Note: every value here is a machine-learned estimate of the named method's result; none was calculated or measured. Some random noise has been added.

With exchange and correlation described by estimated HSE06 hybrid DFT, the total binding energy (energy released on assembling the neutral cluster from isolated neutral defects) for the vacancy-centred Se2Be2V cluster in elemental silicon is about 8.50 eV.
The binding energy of the complex (neutral defects, isolated defects minus complex) for a complex of Hf at an interstitial site and a substitutional S dopant in diamond-cubic germanium, according to estimated HSE06 hybrid DFT, is 1.88 eV.
The short answer is that the estimated HSE06 hybrid DFT incremental interstitial binding energy for the Al_i defect bound to the B4V complex in Si (remark: all defects neutral) is about 4.8 eV.
For the (Bi_Si–Mn_i) defect complex in Si (silicon), estimated HSE06 hybrid DFT gives the binding energy (positive if they attract) (between neutral defects) as 0.43 eV.
Checked the estimated HSE06 hybrid DFT binding energy (positive if they attract) (between neutral defects) for vanadium on Si's site next to interstitial Pd in zinc-blende SiGe (F-43m, an ordered alloy) and got 0.8 eV.
The binding energy (positive if they attract) (between neutral defects) obtained with estimated HSE06 hybrid DFT for a nearest-neighbor Zr_Si–Pd_i pair in zinc-blende SiGe (ordered alloy structure) is 1.2 eV.
For the fluorine–fluorine complex (F$_{i}$–F$_{i}$) in diamond-cubic Ge, the complex binding energy for neutral pair from neutral constituents (positive means attraction) expected from estimated HSE06 hybrid DFT is 1.1 eV.
Estimated HSE06 hybrid DFT puts the E<sub>b</sub> (neutral pair from neutral constituents, energy released on pairing) for Ba on Si's site next to interstitial Zr in diamond cubic Si (Fd-3m) at 2.5 eV.
The sequential binding energy (energy with which the preformed neutral cluster holds one further neutral interstitial) for the complex formed when an interstitial Al atom joins the SeV complex in α-germanium, according to estimated HSE06 hybrid DFT, is 5.0 eV.
For a complex of Co replacing Ge and an interstitial Na atom in zinc-blende Si₀.₅Ge₀.₅ (No. 216, modeled as an ordered alloy), the estimated HSE06 hybrid DFT binding energy (positive if they attract) (between neutral defects) is 1.4 eV.
In the case of a monovacancy with two Ge and two N substituted in its first shell in diamond cubic silicon (remark: all defects neutral), the overall binding energy from estimated HSE06 hybrid DFT is 5.7 eV.
With exchange and correlation described by estimated HSE06 hybrid DFT, the total binding energy (fully separated minus clustered, neutral charge states throughout) for a vacant site bordered by four Mg in substitutional positions in diamond-cubic Ge (Fd-3m) is 4.2 eV.
Going by estimated HSE06 hybrid DFT, the trap binding energy (last interstitial only, all species neutral, positive if trapped) for one Ni atom in an interstitial position attached to a monovacancy with one Mg substituted in its first shell in diamond cubic Si (Fd-3m) should be 2.6 eV.
Within the estimated HSE06 hybrid DFT approximation, the binding energy (positive if they attract) (between neutral defects) for Na on Ge's site next to interstitial B in diamond-cubic Ge (Fd-3m) takes the value 3.8 eV.
Result for the vacancy-centred SeS2V cluster in silicon (remark: all defects neutral), estimated HSE06 hybrid DFT level, total binding energy: 8.18 eV.
For the H-In pair (H$_{\mathrm{i}}$–In$_{\mathrm{Ge}}$) in diamond-cubic germanium, estimated HSE06 hybrid DFT gives the binding energy (neutral defects, energy released on pairing) as 1.2 eV.
The predicted pairing energy (positive if bound) for neutral defects for interstitial Ti neighboring substitutional vanadium in Ge, using estimated HSE06 hybrid DFT, is 1.7 eV.
Note that the estimated HSE06 hybrid DFT pair binding energy (> 0 is attractive) for neutral defects for interstitial S next to interstitial vanadium in diamond-cubic Ge (Fd-3m) is about 1.3 eV.
